Formula; Functional; Remark; Valence offset (film less substrate) [eV]
cubic LiI(111)/orthorhombic GeS(100) heterointerface; ML-r2SCAN+rVV10 with HSE06 band edges; -; -0.58
cubic Sc2O3(100)/rhombohedral Bi2Se3(0001) heterointerface; ML-r2SCAN+rVV10 with HSE06 band edges; -; -1.79
cubic BaO(100)/tetragonal MgF2(110) heterointerface; ML-r2SCAN+rVV10 with HSE06 band edges; -; 6.22
cubic AlAs(110)/cubic CsPbCl3(110) heterointerface, lattice match 2; ML-r2SCAN+rVV10 with HSE06 band edges; -; 0.47
monoclinic AlGa3N4(010) [wurtzite (11-20)]/rhombohedral Al6Ge5(10-11) heterointerface; ML-r2SCAN+rVV10 with HSE06 band edges; -; -2.13
orthorhombic GeS(001)/trigonal BaMg2P2(0001) heterointerface; ML-r2SCAN+rVV10 with HSE06 band edges; -; 0.05
hexagonal CdBr2(0001) [4H polytype]/HfO2(210) (Pca21) heterointerface; ML-r2SCAN+rVV10 with HSE06 band edges; -; -0.67
orthorhombic CoAsS(100)/cubic BeS(111)B heterointerface, lattice match 2; ML-r2SCAN+rVV10 with HSE06 band edges; -; 0.70
P-3m1 MgBr2(0001) on P4/nmm PrSF(001); ML-r2SCAN+rVV10 with HSE06 band edges; 4f levels left out; -1.14
cubic NaCl(100)/orthorhombic ZrGeTe4(010) heterointerface; ML-r2SCAN+rVV10 with HSE06 band edges; -; -2.91
cubic BeSe(100)/tetragonal ZnGa2Se4(100) heterointerface; ML-r2SCAN+rVV10 with HSE06 band edges; -; 0.22
hexagonal BeO(11-20)/cubic MgSe2(100) heterointerface; ML-r2SCAN+rVV10 with HSE06 band edges; -; -3.30
tetragonal GeO2(100)/cubic GaAs(100) heterointerface; ML-r2SCAN+rVV10 with HSE06 band edges; -; -3.52
tetragonal Cu2ZnGeS4(001)/cubic CeO2(110) heterointerface; ML-r2SCAN+rVV10 with HSE06 band edges; -; 1.84
Cmcm AgCuS(110) on P3121 AlAsO4(01-12); ML-r2SCAN+rVV10 with HSE06 band edges; -; 3.96
P3121 Se(10-10) on I4/mmm Ca4Sb2O(001); ML-r2SCAN+rVV10 with HSE06 band edges; -; -0.87